Estimates, from a fitted model

# ML-estimated elastic stiffness constant C11 [GPa]
CuLiF₃ [Pm3̄m] 96
LiY 39.1
BaGa₃ 74
Lu₀.₈₅Gd₀.₁₅Ni₂B₂C 282
NiF₁.₉₂Cl₀.₀₈ 146
Lu₀.₉₂Er₀.₀₈ 85
YAlCo 139
ScFeS₃ 117